Rough figures, taken from calculations and perturbed at random.

The table lists the approximate HSE06 + spin-orbit coupling ΔSBH for electrons for Ga substituting for Ge in plane 4 (site 3, 1 Ge and 3 Si neighbors) at the a-Ti0.50(Si,Ge)0.50/Si0.5Ge0.5 interface, sample 4 as 0.4 eV.
The predicted activation barrier for 3D migration (upper bound) for Pt interstitial migration in trigonal GeO2 (germanium dioxide) (No. 152, α-quartz, 2+ charge state), using approximate r2SCAN, is about 1.6 eV.
The approximate r2SCAN (VASP, relaxed) segregation energy E_seg from the bulk for a substitutional tin impurity at the amorphous-Ti0.50Si0.50-on-Si contact (sample 9, atomic plane 2, Si site 4, first shell of 2 Ti and 4 Si) is -0.91 eV.
System: interstitial F at the Al0.5Ga0.5As/GaAs(001) interface (1.56×10¹⁴ per cm²); functional: approximate HSE06; interstitial energy in the GaAs interior with respect to the main interface site: about 0.85 eV.
When PbFI on WTe2 (remark: this method failed a lab check: barrier for holes) is treated with approximate r2SCAN+rVV10 with HSE06 band edges, the VBM of WTe2 relative to PbFI is about 2.20 eV.
For Be in place of Ga or In at the interface of In0.25Ga0.75As on GaAs(001) (1.56×10¹⁴ per cm²), the approximate HSE06 energy change on moving the impurity from the main interface site to the Ga site in the bulk of GaAs is about 0.1 eV.
